Estimates, from a fitted model

# ML-estimated static dielectric constant; ML-estimated thermal conductivity [W/(m K)]
Ba₂CuGe₁.₈Pb₀.₂O₇: 10 2.7
LaSr3Ta3Te12: 26 0.51
CsSr₂(PO₃)₅: 6.8 1.3
BaLa₂TeO₇: 19 1.4
Ba₆Sm₂Mn₃Ge₆O₂₄: 11 1.6
ordered Li₀.₅Na₁.₅O₄W: 6.4 2.1
Al₆Cd₄Te₁₂S: 10 1.3
Cu₄Ta₂O₉: 15 3.1